Surrogate-model predictions

α-quartz SiO2, extra, interstitial copper atom next to a N_i interstitial by ML-estimated HSE06 (remark: shallow levels aren't counted) → position of the +3/+2 level above the VBM 0.06 eV
Hf0.5Zr0.5O2 in hafnia's polar orthorhombic form, with Hf and Zr in alternate (001) planes, substitutional Ag on the Zr site directly beside S substituting for O by surrogate HSE06 (remark: shallow levels aren't counted) → ε(+5/+3) referenced to the valence band edge 1.12 eV
β-Ga2O3 (space group C2/m), Li on Ga's site next to a vacancy of Ga by estimated HSE06 (remark: shallow levels aren't counted) → ε(-4/-5) − E_V 3.01 eV